compound, space group, method, remark, predicted onset–gap separation (E_onset − E_gap) [eV]
tetragonal LiMnUO₄, I4mm, ML-r2SCAN+U shifted to the HSE06 gap, -, 0.151
tetragonal Ca₂ScO₃Br, P4/nmm, ML-r2SCAN shifted to the HSE06 gap+SOC, -, 0.461
Ni2MnGeO6, P-1, ML-r2SCAN+U shifted to the HSE06 gap, -, 0.171
monoclinic CrSO₄, P2₁/m, ML-r2SCAN+rVV10 shifted to the HSE06 gap, -, 0.146
tetragonal CsPbBrCl₂, P4/mbm, ML-r2SCAN+rVV10 shifted to the HSE06 gap, -, 0.094
Sr2PbS3, Immm, ML-r2SCAN+rVV10 shifted to the HSE06 gap, -, 0.050
rhombohedral K₇PbRh₂B₁₅O₃₀, R32, ML-r2SCAN shifted to the HSE06 gap+SOC, -, 0.194
Cd(S2)N2, C2/m, ML-r2SCAN+rVV10 shifted to the HSE06 gap, -, 0.399
SrCaCoF6, P-31c, ML-r2SCAN+U shifted to the HSE06 gap, -, 2.278
SrNdInO4, P21, ML-r2SCAN shifted to the HSE06 gap, 4f levels left out, 0.378
orthorhombic NaLaHf₂O₆, Pmn2₁, ML-r2SCAN shifted to the HSE06 gap, -, 0.177
KCuThSeS2, Cmcm, ML-r2SCAN shifted to the HSE06 gap, -, 0.430